Surrogate-model predictions for possibly hypothetical materials (not first-principles results)

At the ML-r2SCAN meta-GGA level, the amorphous Al2O3/Ru3Ti interface, with 2 O/nm² at the interface (remark: a learned potential made the glass; this method failed a lab check) shows an effective work function of 4.51 eV.
According to ML-r2SCAN meta-GGA, the amorphous Al2O3/Os3Al interface (remark: a learned potential made the glass; this method failed a lab check) has an effective work function of 4.23 eV.
According to ML-r2SCAN meta-GGA, Nb3Zr on amorphous Al2O3 with 7 O/nm² between them (remark: a learned potential made the glass; this method failed a lab check) has an effective work function of 3.95 eV.
According to ML-r2SCAN meta-GGA, the amorphous HfO2/crystalline MoTc interface (remark: a learned potential made the glass; this method failed a lab check) has an effective work function of 4.13 eV.
According to ML-r2SCAN meta-GGA, Tl3Hf on amorphous HfO2 (remark: a learned potential made the glass; this method failed a lab check) has an effective work function of 3.59 eV.
At the ML-r2SCAN meta-GGA level, the amorphous HfO2/Y3Re interface (remark: a learned potential made the glass; this method failed a lab check) shows an effective work function of 3.28 eV.
According to ML-r2SCAN meta-GGA, the amorphous Al2O3/crystalline Zr3HfC4 interface, with 7 O/nm² at the interface (remark: a learned potential made the glass; this method failed a lab check) has an effective work function of 4.22 eV.
At the ML-r2SCAN meta-GGA level, the amorphous ZrO2/Zn3Ca interface (remark: a learned potential made the glass; this method failed a lab check) shows an effective work function of 3.55 eV.
According to ML-r2SCAN meta-GGA, the amorphous Al2O3/crystalline TaZrN2 interface (remark: a learned potential made the glass; this method failed a lab check) has an effective work function of 4.53 eV.
At the ML-r2SCAN meta-GGA level, the amorphous Al2O3/Co3Bi interface (remark: a learned potential made the glass; this method failed a lab check) shows an effective work function of 4.34 eV.
According to ML-r2SCAN meta-GGA, the amorphous Al2O3/LaZn interface (remark: a learned potential made the glass; this method failed a lab check) has an effective work function of 3.40 eV.
At the ML-r2SCAN meta-GGA level, the amorphous Al2O3/crystalline Pt3Ni interface (remark: a learned potential made the glass; this method failed a lab check) shows an effective work function of 5.44 eV.
At the ML-r2SCAN meta-GGA level, Cu3Ru on amorphous Al2O3 (remark: a learned potential made the glass; this method failed a lab check) shows an effective work function of 4.15 eV.
At the ML-r2SCAN meta-GGA level, the amorphous Al2O3/crystalline AuPt interface (remark: a learned potential made the glass; this method failed a lab check) shows an effective work function of 5.50 eV.
According to ML-r2SCAN meta-GGA, the amorphous SiO2/Al3Ag interface (remark: a learned potential made the glass; this method failed a lab check) has an effective work function of 3.90 eV.
According to ML-r2SCAN meta-GGA, the amorphous Al2O3/BaTi interface, with 4.5 O/nm² at the interface (remark: a learned potential made the glass; this method failed a lab check) has an effective work function of 3.03 eV.
At the ML-r2SCAN meta-GGA level, Pb3Nb on amorphous SiO2 (remark: a learned potential made the glass; this method failed a lab check) shows an effective work function of 3.99 eV.
At the ML-r2SCAN meta-GGA level, the amorphous HfO2/crystalline HfTi interface (remark: a learned potential made the glass; this method failed a lab check) shows an effective work function of 3.59 eV.
At the ML-r2SCAN meta-GGA level, the amorphous SiO2/largely disordered La3Ta interface (remark: a learned potential made the glass; this method failed a lab check) shows an effective work function of 3.04 eV.
At the ML-r2SCAN meta-GGA level, the amorphous Al2O3/crystalline Ir3Zn interface (remark: a learned potential made the glass; this method failed a lab check) shows an effective work function of 5.12 eV.
According to ML-r2SCAN meta-GGA, the amorphous ZrO2/La3Hf interface (remark: a learned potential made the glass; this method failed a lab check) has an effective work function of 3.58 eV.
At the ML-r2SCAN meta-GGA level, Pt3Hf on amorphous Al2O3 (remark: a learned potential made the glass; this method failed a lab check) shows an effective work function of 4.83 eV.
At the ML-r2SCAN meta-GGA level, Co3Ir on amorphous HfSiO4 with 4.5 O/nm² between them (remark: a learned potential made the glass; this method failed a lab check) shows an effective work function of 5.38 eV.
According to ML-r2SCAN meta-GGA, the amorphous HfO2/crystalline CuRe interface, with 4.5 O/nm² at the interface (remark: a learned potential made the glass; this method failed a lab check) has an effective work function of 4.92 eV.